monoclinic hafnium technetium carbide Hf5TcC6 in C2/m, (20-3) surface plane by an ML model of the study of adsorption in HSE06+D4 (starting from r2SCAN's structures) => adsorption energy of OH by HSE06+D4 -0.68 eV
orthorhombic Hg-Ru-Pt compound HgRuPt in Cmcm by ML-r2SCAN => formation energy 0.06 eV/atom